Surrogate-model predictions.

Formula  Space group  Case  Functional  Remark  Result
ordered SrMg<sub>0.5</sub>Zn<sub>1.5</sub>Si<sub>2</sub>O<sub>7</sub>  C2/c, no. 15  -  ML-r2SCAN  -  electron–LO-phonon coupling constant α<sub>e</sub> 2.5
As<sub>2</sub>Rb<sub>2</sub>Si  Ibam, no. 72  oxygen at the arsenic position (O<sub>As</sub>), in the growth that favours it most  ML-r²SCAN with HSE06 band edges  further charges may be stable  defect formation energy ΔH<sub>D</sub>,q (q = -1, E<sub>F</sub> = E<sub>V</sub>) 3.0 eV
CaFeNSe  Pnma  (101) surface  ML-r2SCAN  -  mean tensile surface stress (τ<sub>11</sub> + τ<sub>22</sub>)/2 0.4 N/m
BiCl<sub>2</sub>H<sub>4</sub>LuO<sub>4</sub>  P-1, no. 2  -  ML-r²SCAN+rVV10  -  first moment of the normalized phonon density of states 728 1/cm
Cl<sub>6</sub>Na<sub>3</sub>Tb  P2<sub>1</sub>/c, no. 14  -  ML-HSE06  -  optical birefringence 0.01
LaAlCrCd₂GaS₈  Imma, No. 74  at 300 K  ML-r2SCAN  -  median mean free path of heat-carrying phonons 65 nm
Ba122  P-3m1, no. 164  -  ML-r²SCAN+rVV10  -  phonon free energy at 298 K -30 meV per atom
Fe (110)/S-terminated 211 MAX-type Ti<sub>2</sub>SC (0001)  -  -  ML-r²SCAN+rVV10  -  interlayer distance at the interface 1.9 Å
Zr3V6Cu6GeB18  Pmmm  -  ML-r2SCAN  -  lowest of the three principal unscreened plasma energies 1.7 eV
InAl2Se3  C2/m  Se vacancy, in the growth that favours it most  ML-r²SCAN+rVV10 with HSE06 band edges  further charges may be stable  defect formation energy ΔH<sub>D</sub>,q (q = -1, E<sub>F</sub> = E<sub>V</sub>) 3.1 eV
LuGe2BiF10  P1  -  ML-r2SCAN  -  sum of infrared (IR) band intensities 4720 km/mol
AlAsCu<sub>2</sub>Se<sub>4</sub>  I-4, no. 82  -  ML-r2SCAN  -  elastic tensor component C<sub>12</sub> 55 GPa